CaY<sub>2</sub>V<sub>2</sub>MoO<sub>12</sub> [#8], interstitial Mg atom (Mg<sub>i</sub>), in the growth that favours it most by ML-r2SCAN with HSE06 band edges (remark: further charges may be stable) → defect formation energy E^f for a mid-gap Fermi level 0.1 eV